# A fitted model's guesses for possibly hypothetical materials (not simulated directly)

Compound	Space group	Theory	Remark	Result
HfZrSi	P4/mbm	ML-r2SCAN	without LO-TO splitting	highest phonon wavenumber at q = 0 (without LO–TO splitting) 357 1/cm
Y₈ZnAuSe₃S₃(221) slab	Cmmm	ML-r²SCAN+rVV10	-	surface energy γ 0.92 J/m^2
KTlRa₂O₄	I4/mmm	ML-r2SCAN	-	formation energy per atom -1.86 eV per atom
Hf₆Zr₂C	P2₁/m	ML-r2SCAN	-	predicted band gap 0.00 eV